Machine-learning estimates, not calculations

{"compound": "sinoite (Si2N2O)", "system": "chlorine at an oxygen site next to a Nb_Si substitution", "method": "ML-predicted HSE06", "remark": "shallow levels aren't counted", "transition level above valence band (+1/0) [eV]": 3.19}
{"compound": "m-HfO2", "system": "first-neighbour pair formed by the B_Hf substitutional defect and O substituting for Hf", "method": "ML-HSE06", "remark": "shallow levels aren't counted", "(-4/-5) level measured from the valence band maximum [eV]": 4.68}